Estimated by a model fitted to DFT

[estimated DFT-HSE06] wurtzite aluminium nitride, defect pair of a Ta-on-Al substitution and a vacant N site (Ta_Al–Va_N): E_bind for neutral pair from neutral constituents (> 0 is attractive) = 3.06 eV
[estimated DFT-HSE06] monoclinic hafnium(IV) oxide (P21/c), defect pair of a Sn-on-Hf substitution and a N interstitial (Sn_Hf–N_i): E_bind for Fermi level in the middle of the gap (> 0 is attractive) = 0.22 eV
[estimated DFT-HSE06] 3C-carborundum, defect pair of an I-on-Si substitution and a vacant Si site (I_Si–Va_Si): E_bind for I_Si^+ + Va_Si^- → (I_Si-Va_Si)^0 (> 0 is attractive) = 1.95 eV
[ML-estimated DFT-HSE06] bixbyite diindium trioxide (Ia-3), defect pair of a Zr-on-In substitution and a Na interstitial (Zr_In–Na_i): E_bind for Zr_In^+ + Na_i^+ → (Zr_In-Na_i)^2+ (> 0 is attractive) = -0.33 eV
[surrogate DFT-HSE06] 2H-moly disulfide, defect pair of an In-on-Mo substitution and an O interstitial (In_Mo–O_i): E_bind for In_Mo^- + O_i^0 + h⁺ → (In_Mo-O_i)^0 (> 0 is attractive) = 0.04 eV